Pb0.7Sn0.3Te (ML-estimated dielectric constant ε_∞: 37.8)
iridium mononitride (IrN) (#225) (ML-estimated work function: 4.8 electronvolts)